Q: What does ML-r2SCAN+U give for orthorhombic Hg1 Ni1 O6 Zr2 in Cmmm, no. 65?
A: The largest gap in the vibrational density of states (VDOS) is 10 cm⁻¹.

Q: What does ML-r2SCAN give for monoclinic Ag2 O12 Se4 Zn3 in C2/c, no. 15?
A: The largest gap in the vibrational density of states (VDOS) is 108 cm⁻¹.

Q: What does ML-r2SCAN+rVV10 give for orthorhombic Cu1 La2 S5 Sb1 in Pnma, no. 62?
A: The largest gap in the vibrational density of states (VDOS) is 4 cm⁻¹.

Q: What does ML-r2SCAN+U give for triclinic Mn1 O3 Pd1 in P-1, no. 2?
A: The largest gap in the vibrational density of states (VDOS) is 10 cm⁻¹.

Q: What does ML-r2SCAN give for RbZnPS4 in I-4?
A: The largest gap in the vibrational density of states (VDOS) is 101 cm⁻¹.

Q: What does ML-r2SCAN give for Heusler Co2TiGa?
A: The largest gap in the vibrational density of states (VDOS) is 6 cm⁻¹.

Q: What does ML-r2SCAN+U give for monoclinic O28 Rh1 Si8 Ti7 in C2, no. 5?
A: The largest gap in the vibrational density of states (VDOS) is 119 cm⁻¹.

Task: estimate the ML-r2SCAN+U result for orthorhombic Ga4 O12 Sr3 V2 in Ccc2, no. 37.
Answer: largest gap in the vibrational density of states (VDOS) 26 cm⁻¹

Q: What does ML-r2SCAN give for rhombohedral H8 O6 Pt1 in R-3, no. 148?
A: The largest gap in the vibrational density of states (VDOS) is 1510 cm⁻¹.

Task: estimate the ML-r2SCAN result for orthorhombic Fe1 O6 Si2 V1 in Pnma, no. 62.
Answer: largest gap in the vibrational density of states (VDOS) 141 cm⁻¹

Task: estimate the ML-r2SCAN result for BaZn(SO4)2 in R-3.
Answer: largest gap in the vibrational density of states (VDOS) 357 cm⁻¹

Task: estimate the ML-r2SCAN result for güggenite (Cu2MgO3).
Answer: largest gap in the vibrational density of states (VDOS) 1 cm⁻¹

Q: What does ML-r2SCAN give for orthorhombic Hg1 O9 Ti1 Zr3 in Cmcm, no. 63?
A: The largest gap in the vibrational density of states (VDOS) is 9 cm⁻¹.

Q: What does ML-r2SCAN+U give for SrZnNiO3 in P21/m?
A: The largest gap in the vibrational density of states (VDOS) is 4 cm⁻¹.

Task: estimate the ML-r2SCAN+rVV10 result for orthorhombic Sb2 Se2 in Pbam, no. 55.
Answer: largest gap in the vibrational density of states (VDOS) 8 cm⁻¹

Q: What does ML-r2SCAN+rVV10 give for monoclinic Al2 Ba3 S6 in C2/c, no. 15?
A: The largest gap in the vibrational density of states (VDOS) is 67 cm⁻¹.

Task: estimate the ML-r2SCAN result for orthorhombic aluminum arsenate in Pnc2, no. 30.
Answer: largest gap in the vibrational density of states (VDOS) 1 cm⁻¹

Task: estimate the ML-r2SCAN+rVV10 result for TcC3O3Cl in I-43m.
Answer: largest gap in the vibrational density of states (VDOS) 1230 cm⁻¹

Task: estimate the ML-r2SCAN+rVV10 result for rhombohedral lutetium bromide in R-3, no. 148.
Answer: largest gap in the vibrational density of states (VDOS) 21 cm⁻¹

Task: estimate the ML-r2SCAN+rVV10 result for Sr7Mn3In3S17 in Cm.
Answer: largest gap in the vibrational density of states (VDOS) 20 cm⁻¹

Q: What does ML-r2SCAN give for Al2TiO5 in Cmc21?
A: The largest gap in the vibrational density of states (VDOS) is 0 cm⁻¹.

Q: What does ML-r2SCAN+rVV10 give for tetragonal copper aluminum ditelluride in I-42d, no. 122?
A: The largest gap in the vibrational density of states (VDOS) is 115 cm⁻¹.

Q: What does ML-r2SCAN+U give for Sc2TlGa5O12 in P21/m?
A: The largest gap in the vibrational density of states (VDOS) is 0 cm⁻¹.

Task: estimate the ML-r2SCAN+rVV10 result for orthorhombic As1 Ca4 N1 Te1 in Cmcm, no. 63.
Answer: largest gap in the vibrational density of states (VDOS) 23 cm⁻¹